Machine-learning estimates

ML-r2SCAN meta-GGA run on Ti₈In₃Fe₂Co₃P₃Rh₁₆ (P4/nmm) finished: interband ε2 (0.5 eV) = 42.5
ML-r2SCAN+rVV10 with HSE06 band edges run on cubic Xe(111)/tetragonal InGaAs₂(112) [zincblende (110)] junction finished: conduction offset (film less substrate) = 3.16 eV
ML-HSE06 hybrid DFT run on KAl₅O₈ (Cm) finished: net magnetic moment = 0.000 μB per atom
ML-r2SCAN meta-GGA run on Ti₂MnRh₅ (Pbam) finished: mean interband ε2 from 800 to 2500 nm = 40.8
ML-r2SCAN+rVV10 shifted to the HSE06 gap run on KCaSb (P2₁2₁2₁) finished: efficiency of an ideal solar cell 0.5 μm thick by direct absorption = 15.8 %
ML-r2SCAN+rVV10 run on SrLaAgSe3 (Pnma) finished: Young's modulus = 62 GPa
ML-r2SCAN meta-GGA run on FePd₃Pt₂ (Cmmm) finished: resistivity times mean free path along worst axis = 12.6 ×10⁻¹⁶ Ω m²
ML-r2SCAN+rVV10 with HSE06 band edges run on tetragonal InGaSb₂(100) [zincblende (110)]/hexagonal MoSe₂(0001) junction finished: conduction offset (film less substrate) = -0.45 eV
ML-r2SCAN meta-GGA run on CaCu₂Al₃ (P6/mmm) finished: daylight through a 10 nm film = 21.2 %
ML-r2SCAN meta-GGA run on NdCu₇Si₁₄P₂₂ (P4/mmm) finished: Young's modulus = 147 GPa
ML-r2SCAN meta-GGA run on BeGeAsP (Cc) finished: strongest infrared line's intensity = 195 km/mol
ML-r2SCAN+rVV10 run on gallium(III) telluride (I4₁md) finished: electron density of states mass = 0.74 m_e
ML-r2SCAN+U run on Na6CoO4 (P42/nmc) finished: elastic constant (C66) = 31.3 GPa
ML-GGA-PBEsol run on Gd3GeSi4 (P-62c), neutral Si vacancy finished: change of the net moment by a vacancy = 0.086 μB
ML-r2SCAN+rVV10 run on C₁₃H₁₁ClCuN₃ (Cmc2₁) finished: minimum lattice thermal conductivity = 0.85 W/(m K)
ML-r2SCAN meta-GGA run on SrZnAsF (P4/nmm) finished: vibrational free energy (1000 K) = -399 meV/atom